Surrogate-model predictions

{"formula": "4H-silicon carbide", "case": "(Si_C + Mg_Si) complex", "xc": "surrogate DFT-HSE06", "association energy (neutral pair from neutral constituents, energy cost of separating the pair) [eV]": 1.42}
{"formula": "silicon", "case": "(Y_Si + Au_Si) complex", "xc": "estimated DFT-HSE06", "association energy (p-type limit, EF = Ev, energy cost of separating the pair) [eV]": 1.63}
{"formula": "alpha-aluminum oxide", "case": "(C_O + Br_O) complex", "xc": "surrogate DFT-HSE06", "association energy (Br_O• + C_O× ⇌ (Br_O–C_O)•, energy cost of separating the pair) [eV]": 0.91}
{"formula": "HZO", "sg": "Pc, No. 7", "case": "(Sc_Hf + S_O) complex, atomically ordered alloy", "xc": "ML-predicted DFT-HSE06", "association energy (S_O•• + Sc_Hf′ ⇌ (S_O–Sc_Hf)•, energy cost of separating the pair) [eV]": 0.8}
{"formula": "ferroelectric orthorhombic hafnia", "case": "(Se_O + Al_Hf) complex", "xc": "ML-estimated DFT-HSE06", "association energy (Al_Hf′ + Se_O•••• ⇌ (Al_Hf–Se_O)•••, energy cost of separating the pair) [eV]": 3.05}